{"formula": "ordered NbIrSn0.5Ge0.5", "sg": "Pm, monoclinic", "xc": "ML-r2SCAN", "E_form [eV/atom]": -0.68}
{"formula": "fcc platinum", "case": "dilute Pd solute", "xc": "ML-r2SCAN", "E_sol relative to the pure solute element [eV]": -0.21}
{"formula": "AlBi5GeO12", "sg": "C2, monoclinic", "xc": "ML-G0W0 with spin-orbit coupling", "estimated bandgap [eV]": 2.73}
{"formula": "Ta3Ca on a SiO2 substrate", "xc": "ML-r2SCAN", "remark": "a learned potential made the glass", "unrelaxed work of separation [J/m2]": 2.39}
{"formula": "Sr3Sn10Sb8Te4S5", "sg": "P2/m", "case": "(201) surface", "xc": "ML-r2SCAN", "work function φ [eV]": 4.38}
{"formula": "LiCoO2(10-14)/NaScO2(10-14) interface, coincidence cell 2", "xc": "ML-r2SCAN+rVV10", "remark": "this method failed a lab check", "work of separation (WoS) [J/m2]": 1.52}
{"formula": "Pt3Sn(111) on Ti-ended Ti3SiC2(0001) (312 MAX structure)", "xc": "ML-r2SCAN+rVV10", "remark": "this method failed a lab check", "interfacial cleavage energy [J/m2]": 5.05}
{"formula": "amorphous Al73Y15B12 oxynitride with 13% N", "xc": "ML-r2SCAN+rVV10", "remark": "a learned potential made the glass", "Young's modulus E [GPa]": 138}
{"formula": "(001)-oriented AlPt5Sb surface", "sg": "P4/mmm, tetragonal", "xc": "ML-r2SCAN", "work function φ [eV]": 4.91}
{"formula": "ThAl8Co8Cu", "sg": "R-3", "xc": "ML-r2SCAN", "incompressibility [GPa]": 146}
{"formula": "GeMo4Nb2S12", "sg": "Pnnm, orthorhombic", "xc": "ML-r2SCAN", "electron effective mass [m_0]": 1.19}
{"formula": "fcc palladium", "case": "dilute Mo solute", "xc": "ML-r2SCAN", "E_sol relative to the pure solute element [eV]": -0.71}
{"formula": "interface of In0.5Al0.0625Ga0.4375As with GaSb0.5625As0.4375 on Al0.75Ga0.25As(001)", "xc": "ML-HSE06 with spin–orbit coupling", "remark": "this method failed a lab check", "VBO (In0.5Al0.0625Ga0.4375As relative to GaAs0.4375Sb0.5625) [eV]": -0.57}
{"formula": "Mo19Si5", "sg": "Pmmm, orthorhombic", "case": "Si and Mo on each other's sites, charge: 0", "xc": "ML-r2SCAN", "swap energy ΔE_swap for two nearby atoms [eV]": 1.51}
{"formula": "Rh(Cu) alloy at 650 K", "xc": "ML-r2SCAN", "segregation free energy at grain boundaries (ΔF_seg) [eV]": -0.24}
{"formula": "(11-2)-oriented AgCdCl6 surface", "sg": "P-1, triclinic", "xc": "ML-r2SCAN+rVV10", "γ_surf [J/m2]": 0.20}
{"formula": "AgSe7SnY3", "sg": "P63, hexagonal", "xc": "ML-r2SCAN+rVV10", "incompressibility [GPa]": 55}
{"formula": "Ag6Al6Cu5Si", "sg": "P42/mcm, tetragonal", "xc": "ML-r2SCAN", "plasma energy [eV]": 6.10}
{"formula": "LiAlO2", "sg": "Cm", "xc": "ML-r2SCAN", "estimated bandgap [eV]": 5.02}
{"formula": "MgTa2O6 (magnesium ditantalate)", "sg": "C2/c, monoclinic", "xc": "ML-HSE06", "estimated bandgap [eV]": 5.43}
{"formula": "CuAu(101)/ZnWO4(010)", "xc": "ML-r2SCAN+rVV10 with HSE06 band edges", "barrier height ΦBn [eV]": 0.89}
{"formula": "Bi7CeInO15", "sg": "P-3, trigonal", "xc": "ML-r2SCAN", "E_form [eV/atom]": -1.55}
{"formula": "BaCaGdNbO6", "sg": "P222, orthorhombic", "xc": "ML-r2SCAN", "estimated bandgap [eV]": 3.65}
{"formula": "CaO6VY2", "sg": "P21/c, monoclinic", "xc": "ML-HSE06", "optical permittivity ε_opt": 4.25}